Machine-learning estimates, not calculations

{"formula": "ScGe(010)/tetragonal ZrO2(100) junction", "xc": "ML-predicted r²SCAN+rVV10", "remark": "this method failed a lab check: work of separation", "work of interfacial separation [J m-2]": 1.96}
{"formula": "Fm-3m SnF3(100) on Fd-3m Si(100)", "xc": "ML-predicted r²SCAN+rVV10", "work of interfacial separation [J m-2]": 0.96}